Estimated by a model fitted to DFT

| formula | symmetry | case | method | remark | result |
|---|---|---|---|---|---|
| diamond cubic Si | Fd-3m | silver–vacancy pair (Ag_Si–V_Si) | estimated HSE | - | association energy ((Ag_Si-V_Si)²⁻ from Ag_Si⁻ + V_Si⁻, energy released on pairing) 3.02 eV |
| monoclinic HfO₂ | - | scandium–tantalum defect pair (Sc_Hf–Ta_Hf) | estimated HSE | - | association energy ((Sc_Hf-Ta_Hf)⁺ from Sc_Hf⁰ + Ta_Hf⁺, energy released on pairing) 0.07 eV |
| α-quartz SiO₂ | P3₂21 | arsenic–lithium defect pair (As_Si–Li_Si) | ML-estimated HSE | - | association energy ((As_Si-Li_Si)²⁻ from As_Si⁺ + Li_Si³⁻, energy released on pairing) 3.5 eV |
| wurtzite GaN | P63mc | Ti on Ga's site next to interstitial K | surrogate HSE | shallow levels aren't counted | ε(2+/+) − Ev 2.31 eV |
| cubic diamond (C) | - | antimony–chromium defect pair (Sb_C–Crᵢ) | estimated HSE | - | association energy ((Sb_C-Crᵢ)²⁺ from Sb_C⁺ + Crᵢ⁺, energy released on pairing) -0.58 eV |
| 2H-AlN | - | indium–vacancy defect pair (In_Al–V_N) | ML-estimated HSE | - | association energy ((In_Al-V_N)⁻ from In_Al⁰ + V_N⁻, energy released on pairing) 1.53 eV |
| anatase TiO₂ | - | Clᵢ migration, q=+3 | estimated r²SCAN | - | migration barrier 1.44 eV |
| 4H-SiC | - | Cuᵢ migration, q=0 | ML-estimated r²SCAN | - | migration barrier 1.23 eV |
| wurtzite ZnO | - | Ptᵢ migration, q=+3 | ML-predicted r²SCAN | - | migration barrier 1.08 eV |
| alpha-Al₂O₃ | R-3c | sodium–hydrogen defect pair (Na_Al–Hᵢ) | ML-predicted HSE | - | association energy ((Na_Al-Hᵢ)⁰ from Na_Al⁻ + Hᵢ⁺, energy released on pairing) 1.3 eV |
| ordered Hf₀.₅Zr₀.₅O₂ | Pc | sodium–zinc defect pair (Na_Hf–Zn_Hf), ordered alloy structure | ML-estimated HSE | - | association energy (neutral pair from neutral constituents, energy released on pairing) 1.28 eV |
| bixbyite In₂O₃ | Ia-3 | carbon–oxygen defect pair (C_O–Oᵢ) | estimated HSE | - | association energy (Fermi level in the middle of the gap, energy released on pairing) 2.93 eV |
| bixbyite Sc₂O₃ | - | Nbᵢ migration, q=+3 | estimated r²SCAN | - | migration barrier 2.27 eV |
| beta-Ga₂O₃ | - | chlorine–yttrium defect pair (Cl_O–Y_Ga) | surrogate HSE | - | association energy ((Cl_O-Y_Ga)⁺ from Cl_O⁺ + Y_Ga⁰, energy released on pairing) -0.15 eV |
| argutite (GeO₂) | - | iron–germanium defect pair (Fe_Ge–Ge_O) | ML-HSE | - | association energy ((Fe_Ge-Ge_O)⁻ from Fe_Ge⁻ + Ge_O⁰, energy released on pairing) 0.95 eV |
| zincblende InP | - | manganese–sulfur defect pair (Mn_In–S_P) | surrogate HSE | shallow levels aren't counted | ε(+/0) − Ev 0.14 eV |